Estimated by a model fitted to DFT

beta-Ga2O3 (C2/m), Ti on Ga's site next to interstitial N; surrogate HSE06; pair binding energy (Ti_{Ga}^• + N_{i}′ → (Ti_{Ga}-N_{i})^×, energy cost of separating the pair) 1.13 eV
wurtzite gallium nitride, sulfur–beryllium defect pair (S_{N}–Be_{i}); estimated HSE06 (remark: shallow levels aren't counted); transition level ε(+/3+) measured from the VBM 2.82 eV
zinc blende ZnTe, calcium–vacancy defect pair (Ca_{Zn}–V_{Zn}); surrogate HSE06; pair binding energy (Ca_{Zn}^× + V_{Zn}^× → (Ca_{Zn}-V_{Zn})^×, energy cost of separating the pair) 0.39 eV
monoclinic hafnium oxide (P21/c, #14), cobalt–sodium defect pair (Co_{i}–Na_{i}); ML-estimated HSE06; pair binding energy (Co_{i}′ + Na_{i}′ → (Co_{i}-Na_{i})′′, energy cost of separating the pair) 0.27 eV
rhombohedral lithium tantalate, tin interstitial migration, doubly positive; ML-estimated HSE06; migration barrier 1.71 eV
rhombohedral lanthanum aluminate, indium–carbon defect pair (In_{Al}–C_{i}); ML-predicted HSE06; pair binding energy (In_{Al}^× + C_{i}^•••• → (In_{Al}-C_{i})^••••, energy cost of separating the pair) 0.08 eV
zinc blende ZnSe, titanium interstitial migration, doubly positive; ML-estimated HSE06; migration barrier 1.29 eV
rock salt zirconium nitride, vacancy-mediated palladium diffusion on the nitrogen sublattice; estimated r²SCAN; migration barrier 3.78 eV
quartz (silica) (P3221, #154), copper–fluorine defect pair (Cu_{i}–F_{i}); ML-estimated HSE06; pair binding energy (Cu_{i}^• + F_{i}^× → (Cu_{i}-F_{i})^•, energy cost of separating the pair) 1.93 eV
zinc blende cadmium telluride, iron–germanium defect pair (Fe_{Cd}–Ge_{Cd}); ML-predicted HSE06 (remark: shallow levels aren't counted); transition level ε(0/2+) measured from the VBM 0.86 eV
diamond-cubic germanium, antimony interstitial migration, net charge 0; surrogate HSE06; migration barrier 0.64 eV
wurtzite aluminum nitride (P63mc, #186), boron–chlorine defect pair (B_{Al}–Cl_{N}); estimated HSE06; pair binding energy (EF = Ev + Eg/2, energy cost of separating the pair) 1.22 eV
silicon-I, carbon–manganese defect pair (C_{i}–Mn_{i}); ML-HSE06 (remark: shallow levels aren't counted); transition level ε(0/+) measured from the VBM 0.84 eV
tetragonal zirconia, vacancy-mediated hafnium diffusion on the zirconium sublattice, net charge -4; ML-estimated r²SCAN; migration barrier 3.26 eV
magnesium oxide (Fm-3m, #225), phosphorus–iron defect pair (P_{Mg}–Fe_{i}); estimated HSE06 (remark: shallow levels aren't counted); transition level ε(4+/5+) measured from the VBM 1.82 eV
beta-Si3N4 (P63/m), P on N's site next to Si on N's site; ML-predicted HSE06 (remark: shallow levels aren't counted); transition level ε(−/+) measured down from the CBM 2.29 eV